Machine-learning estimates, not calculations

With surrogate HSE06, we obtain for one C atom in an interstitial position in the first coordination shell of one Sn atom in place of a host Si atom in 4H-SiC [P63mc] a binding energy (positive if they attract) (between neutral defects) of -0.09 eV. Calculations on Sn on Y's site next to Zn on Y's site in cubic Y2O3 with estimated HSE06 yield an association energy for Sn_Y(+1) + Zn_Y(0) → Sn_Y–Zn_Y(+1) of 0.49 eV.